Machine-learning estimates for possibly hypothetical materials (not simulated directly)

Crystal  Symmetry  Case  Theory  Remark  Transition level above valence band (0/-1) [eV]
Ti6O13H2  C2/m  Li-on-H substitution (Li_{H})  ML-r2SCAN with HSE06 band edges  further charges may be stable  2.08